Estimates for ideal, clean interfaces

formula & theory & remark & result \\
\hline
B2 LiTl(110)/delafossite PtCoO2(01-12) & surrogate r2SCAN+rVV10 & - & interface separation energy 2.27 J m-2 \\
monoclinic Pt6Si5(001)/hexagonal SrIn2P2(0001) & surrogate r2SCAN+rVV10 & this method failed a lab check: work of separation & interface separation energy 2.38 J m-2 \\
Pm-3m VIr3(110) on Pnma CaSnO3(010) & surrogate r2SCAN+rVV10 & this method failed a lab check: work of separation & interface separation energy 2.96 J m-2 \\
Pm-3m YbIn(100) on Fm-3m MgO(100) & surrogate r2SCAN+rVV10 & this method failed a lab check: work of separation & interface separation energy 0.65 J m-2 \\
β-Ta2N(10-10)/tetragonal MoO2(100) & surrogate r2SCAN+rVV10 & - & interface separation energy 3.39 J m-2 \\
cubic Ni3Ge(100)/A15 Nb3Au(100) & surrogate r2SCAN+rVV10 & - & interface separation energy 5.17 J m-2 \\
NaCl-type PaAs(100)/3C-Ag(111) & surrogate r2SCAN+rVV10 & - & interface separation energy 1.66 J m-2 \\
cubic Fe(110)/orthorhombic PtF4(010) & surrogate r2SCAN+rVV10 & this method failed a lab check: work of separation & interface separation energy 3.13 J m-2 \\
orthorhombic CaZrO3(001)/tetragonal AgInS2(110) & surrogate r2SCAN+rVV10 & - & interface separation energy 1.17 J m-2 \\
body-centered cubic K(110)/hexagonal close-packed Os(10-11) & surrogate r2SCAN+rVV10 & - & interface separation energy 1.47 J m-2 \\
face-centered cubic Pt(100)/sulvanite-type Cu3TaTe4(100) & surrogate r2SCAN+rVV10 & this method failed a lab check: work of separation & interface separation energy 1.82 J m-2 \\
CsCl-type ErMg(100)/rhombohedral Bi2GeTe4(0001) & surrogate r2SCAN+rVV10 & this method failed a lab check: work of separation & interface separation energy 2.42 J m-2 \\
cubic perovskite RbCaF3(110)/orthorhombic YF3(010) & surrogate r2SCAN+rVV10 & - & interface separation energy 1.05 J m-2 \\
cubic Nb3Pt(110)/cubic SrCl2(110) & surrogate r2SCAN+rVV10 & this method failed a lab check: work of separation & interface separation energy 1.1 J m-2 \\
Fm-3m Al(100) on P-3m1 ZrTe2(0001) & surrogate r2SCAN+rVV10 & - & interface separation energy 0.52 J m-2 \\
Pnma Ni2Si(100) on Cmcm HfSi2(001) & surrogate r2SCAN+rVV10 & - & interface separation energy 4.05 J m-2 \\
P63/mmc Sr(10-11) on Pmc21 InGaN2(100) [wurtzite (11-20)] & surrogate r2SCAN+rVV10 & this method failed a lab check: work of separation & interface separation energy 2.31 J m-2 \\
CaCu5-type ThIr5(0001)/hexagonal Hf(0001) & surrogate r2SCAN+rVV10 & - & interface separation energy 7.05 J m-2 \\
B2 PrHg(110)/FeSi-type PdGa(110) & surrogate r2SCAN+rVV10 & - & interface separation energy 2.51 J m-2 \\
cubic CoSi(111)/rhombohedral NaScO2(0001) & surrogate r2SCAN+rVV10 & this method failed a lab check: work of separation & interface separation energy 0.92 J m-2 \\
TiAl(101) on PbWO4(101) (scheelite structure) & surrogate r2SCAN+rVV10 & this method failed a lab check: a work of adhesion's change between two substrates & work of interfacial separation per unit area 0.93 J m-2 \\
orthorhombic YCuS2(100)/hexagonal InN(11-20) & surrogate r2SCAN+rVV10 & - & interface separation energy 1.05 J m-2 \\
P6222 TaGe2(10-10) on P41212 Ti5Si4(001) & surrogate r2SCAN+rVV10 & - & interface separation energy 3.48 J m-2 \\
hexagonal Pt2Ge(10-10)/hexagonal Be(10-10) & surrogate r2SCAN+rVV10 & - & interface separation energy 4.13 J m-2 \\